melt-quenched amorphous Ga11Ge3Te66S20
functional: ML-r²SCAN+D3
remark: a learned potential made the glass
energy of formation (E_form): -0.1 eV/atom

melt-quenched amorphous 37MgO-37SiO2-26TiO2 (mol%)
functional: ML-r2SCAN meta-GGA
remark: a learned potential made the glass
energy of formation (E_form): -3.0 eV/atom

amorphous Rh52Al48 oxynitride with 21% N
functional: ML-r2SCAN meta-GGA
remark: a learned potential made the glass
energy of formation (E_form): -2.1 eV/atom

melt-quenched amorphous As38Sb14S48
functional: ML-r²SCAN+D3
remark: a learned potential made the glass
energy of formation (E_form): -0.1 eV/atom

amorphous As55Ga11Sb7S27
functional: ML-r²SCAN+D3
remark: a learned potential made the glass
energy of formation (E_form): -0.1 eV/atom

amorphous Al40Mg37Ti12Si11 oxide
functional: ML-r2SCAN meta-GGA
remark: a learned potential made the glass
energy of formation (E_form): -3.0 eV/atom

melt-quenched amorphous 78SiO2-22TiO2 (mol%)
functional: ML-r2SCAN meta-GGA
remark: a learned potential made the glass
energy of formation (E_form): -2.9 eV/atom

melt-quenched amorphous As36Sb24Si12Se18Te10
functional: ML-r²SCAN+D3
remark: a learned potential made the glass
energy of formation (E_form): 0.0 eV/atom

amorphous Si93Sc7 oxynitride with 40% N
functional: ML-r2SCAN meta-GGA
remark: a learned potential made the glass
energy of formation (E_form): -2.1 eV/atom

melt-quenched amorphous As22Ga17Si5Te56
functional: ML-r²SCAN+D3
remark: a learned potential made the glass
energy of formation (E_form): -0.1 eV/atom

melt-quenched amorphous P0.78Sc0.22O1.923N0.238
functional: ML-r2SCAN meta-GGA
remark: a learned potential made the glass
energy of formation (E_form): -2.6 eV/atom

amorphous Sb58S42
functional: ML-r²SCAN+D3
remark: a learned potential made the glass
energy of formation (E_form): -0.1 eV/atom

melt-quenched amorphous Ta25Sb6Se69
functional: ML-r²SCAN+D3
remark: a learned potential made the glass
energy of formation (E_form): -0.7 eV/atom

amorphous Si65Al35 oxynitride with 7% N
functional: ML-r2SCAN meta-GGA
remark: a learned potential made the glass
energy of formation (E_form): -2.8 eV/atom

melt-quenched amorphous Si0.69Y0.17Sr0.14O0.982N0.529
functional: ML-r2SCAN meta-GGA
remark: a learned potential made the glass
energy of formation (E_form): -2.4 eV/atom

melt-quenched amorphous As28Sb8Te64
functional: ML-r²SCAN+D3
remark: a learned potential made the glass
energy of formation (E_form): 0.1 eV/atom

melt-quenched amorphous Nb27Ge8Se65
functional: ML-r²SCAN+D3
remark: a learned potential made the glass
energy of formation (E_form): -0.7 eV/atom

melt-quenched amorphous Y0.44Si0.37Ti0.19O1.575N0.137
functional: ML-r2SCAN meta-GGA
remark: a learned potential made the glass
energy of formation (E_form): -3.2 eV/atom

amorphous As37Ga8S35Se20
functional: ML-r²SCAN+D3
remark: a learned potential made the glass
energy of formation (E_form): -0.1 eV/atom

melt-quenched amorphous As24Ga7Se59S10
functional: ML-r²SCAN+D3
remark: a learned potential made the glass
energy of formation (E_form): -0.1 eV/atom

melt-quenched amorphous As31Ge13Sb32Se24
functional: ML-r²SCAN+D3
remark: a learned potential made the glass
energy of formation (E_form): 0.0 eV/atom

melt-quenched amorphous Si0.41Mg0.36La0.23O0.999N0.351
functional: ML-r2SCAN meta-GGA
remark: a learned potential made the glass
energy of formation (E_form): -2.6 eV/atom

amorphous Si36Al28Sr27Y9 oxide
functional: ML-r2SCAN meta-GGA
remark: a learned potential made the glass
energy of formation (E_form): -3.2 eV/atom

melt-quenched amorphous Ga22S78
functional: ML-r²SCAN+D3
remark: a learned potential made the glass
energy of formation (E_form): -0.3 eV/atom